Crystal; Symmetry; Theory; Electron DOS effective mass [m_e]
calcium indium lanthanum selenide Ca2InLaSe5; No. 36; ML-r²SCAN+rVV10; 0.29